Properties predicted by machine learning for real and hypothetical materials.

| Formula | Space group | Functional | Compression modulus [GPa] |
|---|---|---|---|
| monoclinic NiCoTe$_4$ | No. 14 | ML-r2SCAN | 69 |
| monoclinic Ba$_2$TaN$_3$ | No. 15 | ML-r²SCAN+rVV10 | 74 |
| orthorhombic Ti$_4$MoNi$_3$ | No. 63 | ML-r2SCAN | 168 |
| Ba2InNpS6 | P21/c | ML-r2SCAN | 58 |